Neural-network predictions (not first-principles results).

| formula | symmetry | system | functional | remark | result |
|---|---|---|---|---|---|
| BiO8Si2Zr | P31, trigonal | - | ML-r²SCAN | without LO-TO splitting | maximum zone-center phonon frequency (no LO-TO splitting) 1046 cm-1 |
| F4NiPb | Cmmm, orthorhombic | - | ML-r2SCAN+U and HSE06 | - | high-frequency dielectric constant ε_∞ 2.80 |
| WNi4 on CdSe(0001) | - | - | ML-r2SCAN with HSE06 band edges | this method failed a lab check | Schottky barrier Φ_n -0.27 eV |
| BeOH·H2O | C2/m | at 300 K | ML-r2SCAN+rVV10 | - | lattice thermal conductivity without isotope scattering 14.5 W/(m·K) |